Neural-network predictions for real and hypothetical materials (not first-principles results):

With ML-r2SCAN meta-GGA, we obtain for a (10-10)-oriented surface of Al2Ba5Er2HfO13 (space group P6_3/mmc, no. 194) (from the bulk band edges) (remark: 4f levels left out) an ionization energy of 4.09 eV.

Calculations on a (102)-oriented surface of Ba2Nd2O10RuZn (space group I4/mcm, no. 140) (from the bulk band edges) with ML-r2SCAN meta-GGA (remark: 4f levels left out) yield an ionization energy of 5.08 eV.

Calculations on a (11-3)-oriented surface of Na2O13W4 (space group P-1, no. 2) (from the bulk band edges) with ML-r2SCAN meta-GGA yield an ionization energy of 7.87 eV.

With ML-HSE06 hybrid DFT, we obtain for a (111)-oriented surface of FeS2 (space group Pa-3, no. 205) (from the bulk band edges) an ionization energy of 7.39 eV.

With ML-r2SCAN meta-GGA, we obtain for the (20-1) surface of Ga2AlO4 (space group C2/m) (from the bulk band edges) an ionization energy of 7.58 eV.

Calculations on a (001)-oriented surface of MgPd2SiTe6TlTm (space group I-42m, no. 121) (from the bulk band edges) with ML-r2SCAN+rVV10 (remark: 4f levels left out) yield an ionization energy of 4.79 eV.

With ML-HSE06 hybrid DFT, we obtain for a (210)-oriented surface of FeMnO8P2 (space group Pmn2_1, no. 31) (from the bulk band edges) an ionization energy of 8.97 eV.

With ML-r2SCAN meta-GGA, we obtain for a (10-11)-oriented surface of AgGe2O12Ta3 (space group R-3c, no. 167) (from the bulk band edges) an ionization energy of 7.54 eV.